Neural-network predictions for materials that may not exist:

1. amorphous Ga–As–Se (18 at.% Ga, 19 at.% As and 63 at.% Se): ML-r2SCAN+rVV10 (remark: a learned potential made the glass) density 4.52 g/cm³
2. amorphous PbBiLaTiOx (Pb:Bi:La:Ti = 47:20:20:13): ML-r2SCAN+rVV10 (remark: a learned potential made the glass) density 7.41 g/cm³